Please note that all values here are machine-learned estimates of the indicated method's results, not actual calculations or measurements. Some random noise has been added.

What does ML-r²SCAN give for the bulk-to-interface segregation energy of the TiAl (L10)/Ge(111) heterointerface hosting one oxygen atom in an interstitial position (remark: an idealized interface)? -2.3 eV.
The interfacial segregation energy (energy at the preferred interface site, taking the semiconductor interior as zero) obtained with ML-r²SCAN for sulfur occupying one Si site at the boundary between Si(111) and a film of Sn (remark: an idealized interface) is about -2.2 eV.
At the ML-r²SCAN level, the segregation energy per atom (most stable interface position minus a position inside the semiconductor) for one niobium atom in an interstitial position in the interfacial region of Os (hcp)/Ge(110) (remark: an idealized interface) is -3.14 eV.
This section concerns an interface between K and Si(001) containing an interstitial nickel atom (remark: an idealized interface), whose segregation energy in ML-r²SCAN is about -0.8 eV.
For an interstitial iron atom at the interface of Si(111) with an overlayer of Rh2Si (remark: an idealized interface), the segregation energy (final minus initial energy as the dopant leaves the semiconductor interior for the best interface site) at the ML-r²SCAN level of theory is -2.4 eV.
Within the ML-r²SCAN approximation, the segregation energy per dopant atom for the bismuth-on-Si substitution where Hf3Ge2 meets Si(001) (remark: an idealized interface) takes the value -1.19 eV.
We consider chromium at an interstitial site in the interfacial region of PtZn/Si(001) (remark: an idealized interface), for which the ML-r²SCAN interface segregation energy (lowest-energy interface site minus semiconductor bulk site) is about -0.97 eV.
If you need the segregation energy per atom (most stable interface position minus a position inside the semiconductor) for phosphorus on the Ge sublattice at the junction of Yb3Ge5 and Ge(111) (remark: an idealized interface), ML-r²SCAN gives -1.30 eV.
In the case of the WB2/Si(111) interface with carbon on the Si sublattice (remark: an idealized interface), the interfacial segregation energy (energy at the preferred interface site, taking the semiconductor interior as zero) from ML-r²SCAN is -1.0 eV.
Evaluating the best-site segregation energy (interface minus semiconductor interior) for selenium on the Si sublattice at the plane of contact between Zr and Si(111) (remark: an idealized interface) with ML-r²SCAN gives about -2.9 eV.
Note on a substitutional carbon atom at the interface that Si(111) forms with VN (rock salt) (remark: an idealized interface): segregation energy (dopant energy at the best interface site minus that inside the semiconductor) with ML-r²SCAN is -0.4 eV.
If ML-r²SCAN is used for one nickel atom in an interstitial position at the interface that Ge(001) forms with RhGe (remark: an idealized interface), the resulting solute segregation energy (energy with the dopant at its preferred interface site less that with it in the semiconductor) is -1.9 eV.
Within ML-r²SCAN, the segregation energy per dopant atom for interstitial boron at the Rh/SiGe(001) interface (remark: an idealized interface) comes to -4.1 eV.
Turning to substitutional arsenic on the Si site at an interface site in the Pt3Sn/Si(001) stack (remark: an idealized interface), the ML-r²SCAN segregation energy (final minus initial energy as the dopant leaves the semiconductor interior for the best interface site) amounts to -1.1 eV.
Based on ML-r²SCAN, the best-site segregation energy for nitrogen occupying one Si site at the junction of ReSi and Si(111) (remark: an idealized interface) is estimated at -0.9 eV.
The bulk-to-interface transfer energy (dopant energy at the best interface site minus that in the semiconductor) for tin occupying one Si site at the boundary between Si(110) and a film of Sr5Ge3 (remark: an idealized interface), according to ML-r²SCAN, is about -1.0 eV.
ML-r²SCAN puts the interfacial dopant segregation energy for the Al/Si(111) heterointerface hosting selenium on a host lattice site (remark: an idealized interface) at about -1.9 eV.
The ML-r²SCAN result for the dopant segregation energy of an interface between WGe2 and Si(001) containing the oxygen interstitial (remark: an idealized interface) is -0.6 eV.
